These calculated values have been blurred a little, so none is exact

monoclinic ZrO2, Cl on O's site next to interstitial O by approximate HSE06 → thermodynamic charge transition level (-1/-2) from the valence band 4.92 eV
α-Al2O3, C on O's site next to Ge on Al's site by approximate HSE06 (remark: C_O–Ge_Al(-3) has rearranged away from the named sites) → (-1/-3) level measured from the valence band maximum 6.64 eV
wurtzite AlN, Be occupying one Al site next to one C atom in place of a host N atom by approximate HSE06 (remark: Be_Al–C_N(+4) may not be converged) → +4/0 level relative to the VBM 0.33 eV
diamond cubic Si in Fd-3m, gold on the silicon site next to substitutional carbon on the silicon sublattice by approximate HSE06 (remark: at or just beyond a band edge in HSE06) → -1/-2 charge-state transition energy above the VBM 0.93 eV